Estimates, from a fitted model

For each compound: ML-estimated band-gap energy [electron volts]; ML-estimated Young's modulus [GPa]; ML-estimated thermal conductivity κ [W/(m K)]; ML-estimated average volume per atom [Å³]; ML-estimated θ_D [K]
Ba6Zn3In2P8 1.03 71 1.17 27.1 263
As1 Br1 Ca2 2.43 59 2.48 28.2 278
Sc0.04In1.96O3 3.44 170 9.5 12.84 424
gold triiodide (AuI3) 1.00 18 0.71 37.5 104
Mg2 Se4 Sn1 (No. 62) 1.73 57 1.28 25.1 242
CaBiBrO2 3.45 55 1.52 20.1 217
cadmium nitride (Cd3N2) 0.41 110 6.5 15.48 279
In1 S5 Sb1 Sr2 2.33 57 0.91 25.0 249